Estimated by a model fitted to DFT

At the ML-predicted hybrid DFT (HSE06) level, a nearest-neighbor Si_Hf–Li_Hf pair in monoclinic hafnium(IV) oxide [P21/c, monoclinic] shows a complex binding energy (positive = bound) for neutral pair from neutral constituents of 1.25 eV.
At the ML-predicted hybrid DFT (HSE06) level, a pair made of a vanadium interstitial and C replacing N in aluminium nitride (AlN) shows a complex binding energy (positive = bound) for C_N^-1 + vanadium_i^0 -> (C_N-vanadium_i)^-1 of 0.46 eV.
At the ML-estimated hybrid DFT (HSE06) level, a nearest-neighbor Ti_Zr–In_Zr pair in monoclinic zirconium(IV) oxide (remark: shallow levels aren't counted) shows an E(+1/0) - E_VBM of 0.49 eV.
According to ML-hybrid DFT (HSE06), a nearest-neighbor Cu_i–P_O pair in alpha-quartz germanium(IV) oxide has a complex binding energy (positive = bound) for P_O^+3 + Cu_i^+1 -> (P_O-Cu_i)^+4 of -1.02 eV.
According to ML-hybrid DFT (HSE06), a nearest-neighbor Sb_Si–Mo_Si pair in sinoite (disilicon dinitride oxide) has a complex binding energy (positive = bound) for Fermi energy at the conduction band edge of -0.89 eV.
At the ML-predicted hybrid DFT (HSE06) level, a nearest-neighbor Nb_Cd–F_Te pair in cadmium(II) telluride (CdTe) shows a complex binding energy (positive = bound) for neutral pair from neutral constituents of 0.64 eV.
At the estimated hybrid DFT (HSE06) level, O on P's site next to Te on P's site in zinc-blende InP [F-43m] (remark: shallow levels aren't counted) shows an E(+1/0) - E_VBM of 1.11 eV.
According to ML-estimated DFT (r2SCAN), Zr migration by the vacancy mechanism in BAs [F-43m] (zinc-blende, on B's site, paired with a vacancy of B, charge -2) has a migration barrier of 3.69 eV.
According to ML-estimated hybrid DFT (HSE06), a nearest-neighbor K_i–F_Ge pair in zinc-blende SiGe (compositionally ordered alloy) has a complex binding energy (positive = bound) for F_Ge^+1 + K_i^+1 -> (F_Ge-K_i)^+2 of 0.59 eV.
At the ML-estimated hybrid DFT (HSE06) level, a nearest-neighbor F_i–Cl_O pair in α-aluminum(III) oxide (remark: shallow levels aren't counted) shows an E_CBM - E(+2/+1) of 7.52 eV.
According to ML-estimated hybrid DFT (HSE06), As on Se's site next to interstitial K in zinc-blende ZnSe [F-43m] (remark: shallow levels aren't counted) has an E(+1/0) - E_VBM of 0.13 eV.
According to estimated hybrid DFT (HSE06), a nearest-neighbor Mn_i–In_Si pair in elemental silicon (Si) (remark: shallow levels aren't counted) has an E(+1/0) - E_VBM of 0.84 eV.
At the estimated hybrid DFT (HSE06) level, B on Ge's site next to interstitial Cr in diamond-cubic Ge [Fd-3m] shows a complex binding energy (positive = bound) for Fermi energy at the conduction band edge of 0.4 eV.
According to estimated hybrid DFT (HSE06), migration of the C_Te–V_Te pair in zinc telluride (ZnTe) (charge state -2) has a migration barrier of 2.11 eV.
At the estimated hybrid DFT (HSE06) level, a nearest-neighbor N_O–In_Hf pair in hafnium(IV) silicate (HfSiO4) [I41/amd, tetragonal] shows a complex binding energy (positive = bound) for neutral pair from neutral constituents of 1.63 eV.
According to surrogate hybrid DFT (HSE06), Si on C's site next to interstitial Cu in C [Fd-3m] has a complex binding energy (positive = bound) for neutral pair from neutral constituents of 0.18 eV.
At the ML-predicted hybrid DFT (HSE06) level, Cl_i diffusion in moly disulfide (MoS2) [P63/mmc, hexagonal] (bulk 2H, charge state -1) shows a migration barrier of 1.04 eV.
At the surrogate hybrid DFT (HSE06) level, a nearest-neighbor Se_S–Se_S pair in 2H-tungsten(IV) sulfide [P63/mmc, hexagonal] shows a complex binding energy (positive = bound) for Se_S^0 + Se_S^0 -> (Se_S-Se_S)^0 of -0.1 eV.
According to ML-predicted hybrid DFT (HSE06), a pair made of a vanadium interstitial and C replacing Ga in gallium(III) antimonide (GaSb) (remark: shallow levels aren't counted) has an E(+2/0) - E_VBM of 0.13 eV.
At the ML-predicted hybrid DFT (HSE06) level, a nearest-neighbor Cl_i–Si_La pair in rhombohedral lanthanum aluminium oxide [R-3c, rhombohedral] shows a complex binding energy (positive = bound) for Si_La^+1 + Cl_i^-1 -> (Si_La-Cl_i)^0 of 1.59 eV.
At the estimated hybrid DFT (HSE06) level, Br on N's site next to interstitial Cl in wurtzite GaN [P63mc] (remark: shallow levels aren't counted) shows an E(+3/+1) - E_VBM of 1.4 eV.
According to ML-DFT (r2SCAN), Ca_i diffusion in hafnium zirconate (HfZrO4) [Pc, monoclinic] (ordered ferroelectric, charge state +2) has a migration barrier of 2.11 eV.
At the ML-estimated hybrid DFT (HSE06) level, Cl on O's site next to interstitial C in α-SnO [P4/nmm] (remark: shallow levels aren't counted) shows an E_CBM - E(+3/+1) of 0.46 eV.
According to ML-predicted DFT (r2SCAN), migration of the Ta_Ag–V_Ag pair in metallic silver (Ag) has a migration barrier of 0.71 eV.